Rough figures, taken from calculations and perturbed at random

According to approximate HSE06, Sr on Hf's site next to W on Hf's site in HfZrO4 (Pc) (an ordered alloy) (remark: some electrons of Sr_Hf–W_Hf(-5) may be the host's own; Sr_Hf–W_Hf(-5) may not be converged) has a (-3/-5) defect level below the bottom of the conduction band of 0.57 eV.
At the approximate HSE06 level, the F_O–Y_Al center in α-Al2O3 (R-3c) shows a (+1/-1) defect level below the bottom of the conduction band of 0.92 eV.